These calculated values have been blurred a little, so none is exact

4H-SiC, complex of a Cl_C substitution and a Sc_Si substitution by approximate HSE06 => complex binding energy, Cl_C(0) + Sc_Si(-1) → Cl_C–Sc_Si(-1) 0.96 eV
ferroelectric orthorhombic HfO2, N at an O site beside N at an O site by approximate HSE06 => pair binding energy at total charge +3 2.94 eV
wurtzite GaN (P63mc), 1NN complex of As on the N sublattice with one Be atom in place of a host Ga atom by approximate HSE06 (remark: As_N–Be_Ga can rearrange into a lower defect) => binding energy of the pair in charge state -1 0.55 eV